# Estimates from a network trained on simulations for possibly hypothetical materials (not simulated directly)

compound	symmetry	method	me* [m0]
CuCdKFrCl6	P21/c	ML-r²SCAN+rVV10	15